Predictions of a model fitted to DFT for possibly hypothetical materials.

Calculations on Cd3Ti on a-SiO2 with ML-r2SCAN (remark: a learned potential made the glass; this method failed a lab check) yield an effective work function of 3.72 eV.
Calculations on Tc3Ti on a-HfO2, interfacial oxygen 4.5 nm⁻² with ML-r2SCAN (remark: a learned potential made the glass; this method failed a lab check) yield an effective work function of 4.32 eV.
With ML-r2SCAN, we obtain for CrFe on a-Al2O3 (remark: a learned potential made the glass; this method failed a lab check) an effective work function of 4.21 eV.
Calculations on crystalline OsTa on a-Al2O3, interfacial oxygen 7 nm⁻² with ML-r2SCAN (remark: a learned potential made the glass; this method failed a lab check) yield an effective work function of 4.78 eV.
Calculations on largely disordered HfSr on a-HfO2, interfacial oxygen 4.5 nm⁻² with ML-r2SCAN (remark: a learned potential made the glass; this method failed a lab check) yield an effective work function of 3.30 eV.
Calculations on NbPt on a-ZrO2, interfacial oxygen 7 nm⁻² with ML-r2SCAN (remark: a learned potential made the glass; this method failed a lab check) yield an effective work function of 4.48 eV.
Calculations on Mg3W on a-ZrO2 with ML-r2SCAN (remark: a learned potential made the glass; this method failed a lab check) yield an effective work function of 3.54 eV.
Calculations on crystalline SiC on a-HfO2 with ML-r2SCAN (remark: a learned potential made the glass; this method failed a lab check) yield an effective work function of 3.93 eV.
With ML-r2SCAN, we obtain for Mo3Ru on a-SiO2 (remark: a learned potential made the glass; this method failed a lab check) an effective work function of 4.10 eV.
With ML-r2SCAN, we obtain for Ga3Y on a-Al2O3, interfacial oxygen 2 nm⁻² (remark: a learned potential made the glass; this method failed a lab check) an effective work function of 3.83 eV.
With ML-r2SCAN, we obtain for AlTi on a-HfO2, interfacial oxygen 2 nm⁻² (remark: a learned potential made the glass; this method failed a lab check) an effective work function of 3.71 eV.
With ML-r2SCAN, we obtain for Ba3Ag on a-Al2O3, interfacial oxygen 7 nm⁻² (remark: a learned potential made the glass; this method failed a lab check) an effective work function of 3.31 eV.
With ML-r2SCAN, we obtain for Zr3Si on a-SiO2 (remark: a learned potential made the glass; this method failed a lab check) an effective work function of 3.70 eV.
With ML-r2SCAN, we obtain for Ti3Mo on a-Al2O3 (remark: a learned potential made the glass; this method failed a lab check) an effective work function of 3.72 eV.
With ML-r2SCAN, we obtain for Al3Zr on a-Al2O3, interfacial oxygen 4.5 nm⁻² (remark: a learned potential made the glass; this method failed a lab check) an effective work function of 3.67 eV.
Calculations on crystalline Ta3HfC4 on a-HfO2 with ML-r2SCAN (remark: a learned potential made the glass; this method failed a lab check) yield an effective work function of 3.88 eV.